Read every value below as a machine-learned estimate of what the stated method would give, not as a calculation or measurement. Some random noise has been added.

With ML-estimated r²SCAN, the segregation energy (dopant energy at the best interface site minus that inside the semiconductor) for an extra Pt atom between lattice sites at an interface site in the PdGe/Ge (111) stack (remark: an idealized interface) is -1.86 eV.
We consider interstitial Ti placed at the YSi-on-Ge (110) interface (remark: an idealized interface), for which the ML-estimated r²SCAN segregation energy (negative when the best interface site is more stable than a site inside the semiconductor) is -2.5 eV.
Entry for the Hf5Ge3 (Mn5Si3 type)/SiGe (110) interface with Cr at an interstitial site (remark: an idealized interface): ML-estimated r²SCAN energy of segregation (dopant at the optimal interface site minus dopant in the semiconductor) = -1.4 eV.
Note that the ML-estimated r²SCAN segregation energy (best interface site versus semiconductor bulk, negative values favour pile-up) for interstitial Fe at the junction of ZrGe2 (C49) and SiGe (110) (remark: an idealized interface) is about -1.64 eV.
The short answer is that the ML-estimated r²SCAN interface segregation energy for the Mn_i defect sitting between the Pd film and the Si (100) surface (remark: an idealized interface) is -2.2 eV.
In this work, the best-site segregation energy (interface minus semiconductor interior) for the Al_Si substitutional defect at the Ba0.8La0.2O1.1/Si (100) interface (remark: an idealized interface; a learned potential made the glass) at the ML-estimated r²SCAN level is about -1.1 eV.
ML-estimated r²SCAN bulk-to-interface transfer energy (dopant energy at the best interface site minus that in the semiconductor) for substitutional Zn sitting between the TaPt2 film and the Si (100) surface (remark: an idealized interface): -1.7 eV.
Checked the ML-estimated r²SCAN interface segregation energy (lowest-energy interface site minus semiconductor bulk site) for one Fe atom in an interstitial position sitting between the Ni2Ge film and the Ge (100) surface (remark: an idealized interface) and got -3.3 eV.
Going by ML-estimated r²SCAN, the segregation energy for one B atom in place of a host Si atom at the interface of Si (111) with an overlayer of Ca (fcc) (remark: an idealized interface) should be -0.3 eV.
Density functional theory with ML-estimated r²SCAN puts the best-site segregation energy for one C atom in an interstitial position in the interfacial region of ScGe/SiGe (110) (remark: an idealized interface) at about -2.11 eV.
The table lists the ML-estimated r²SCAN segregation energy (minimum dopant energy over interface sites minus its energy within the semiconductor) for one Ga atom in place of a host Ge atom located at the Ge (111)/Sc boundary (remark: an idealized interface) as -0.6 eV.
Density functional theory with ML-estimated r²SCAN puts the dopant segregation energy (best interface site relative to the semiconductor interior, negative if the interface is preferred) for the Sc interstitial at the buried interface of ZrIr2-covered Si (100) (remark: an idealized interface) at -1.70 eV.
With the ML-estimated r²SCAN functional, the interface segregation energy (lowest-energy interface site minus semiconductor bulk site) for the Mg-on-Si substitution located at the Si (110)/TiAl boundary (remark: an idealized interface) works out to about -2.7 eV.
Using ML-estimated r²SCAN, we find that the interfacial dopant segregation energy for interstitial Cu at the buried interface of La2Ni3-covered Si (110) (remark: an idealized interface) is -1.5 eV.
Our ML-estimated r²SCAN estimate of the segregation energy (final minus initial energy as the dopant leaves the semiconductor interior for the best interface site) for the Cl interstitial where AuSn meets Si (100) (remark: an idealized interface) is -3.3 eV.
The ML-estimated r²SCAN value of the energy of segregation (dopant at the optimal interface site minus dopant in the semiconductor) for Zr2Rh on Ge (111) with the Zr interstitial at the interface (remark: an idealized interface) is -3.62 eV.
The predicted segregation energy per atom (most stable interface position minus a position inside the semiconductor) for an interface between RhSi and SiGe (100) containing a substitutional Te atom (remark: an idealized interface), using ML-estimated r²SCAN, is about -1.94 eV.
Result for an interstitial F atom at the buried interface of Pd (fcc)-covered Si (111) (remark: an idealized interface), ML-estimated r²SCAN level, dopant segregation energy (positive if the dopant prefers the semiconductor interior to every interface site): -1.3 eV.
